Machine-learning estimates, not calculations

{"formula": "HfZrO4", "sg": "Pc", "case": "Ca at a Hf site paired with an In atom occupying a Hf site, an ordered alloy", "xc": "ML-HSE06", "remark": "shallow levels aren't counted", "CBM-referenced depth of ε(+1/0) [eV]": 4.96}
{"formula": "alpha-quartz SiO2", "case": "nearest-neighbour configuration of Li on the Si sublattice and O substituting for Si", "xc": "ML-estimated HSE06", "remark": "shallow levels aren't counted", "transition level below conduction band (-2/-3) [eV]": 2.78}
{"formula": "B3 AlAs", "case": "P on Al's site next to interstitial K", "xc": "ML-predicted HSE06", "remark": "shallow levels aren't counted", "+2/+1 thermodynamic level below the CBM [eV]": 1.46}
{"formula": "zinc-blende InP", "case": "complex of substitutional Ba on the In sublattice and a missing In atom", "xc": "ML-predicted HSE06", "remark": "shallow levels aren't counted", "energy of the -2/-3 transition below the conduction band bottom [eV]": 0.18}
{"formula": "alpha-Al2O3", "case": "complex of Li in place of one Al atom and Y at an Al site", "xc": "surrogate HSE06", "remark": "shallow levels aren't counted", "distance of the -1/-2 level below the conduction band [eV]": 6.35}
{"formula": "monoclinic ZrO2", "case": "nearest-neighbour pair of one Sn atom in place of a host Zr atom and N at an interstitial site", "xc": "estimated HSE06", "remark": "shallow levels aren't counted", "transition level below conduction band (-1/-2) [eV]": 1.66}
{"formula": "rhombohedral perovskite LaAlO3", "case": "Mn interstitial beside a F atom occupying an O site", "xc": "ML-HSE06", "remark": "shallow levels aren't counted", "transition level below conduction band (+3/+2) [eV]": 2.82}
{"formula": "diamond-cubic Ge", "case": "complex of the Cl_Ge substitutional defect and substitutional Sr on the Ge site at nearest-neighbour separation", "xc": "ML-estimated HSE06", "remark": "shallow levels aren't counted", "transition level below conduction band (0/-1) [eV]": 0.08}
{"formula": "HfO2", "sg": "Pca21", "case": "boron replacing a hafnium atom paired with a vacant oxygen site", "xc": "ML-HSE06", "remark": "shallow levels aren't counted", "energy of the -4/-5 transition below the conduction band bottom [eV]": 0.39}
{"formula": "4H-SiC", "case": "nearest-neighbor pair of an iron atom at an interstitial site and a magnesium atom occupying a carbon site", "xc": "estimated HSE06", "remark": "shallow levels aren't counted", "transition level below conduction band (0/-1) [eV]": 1.1}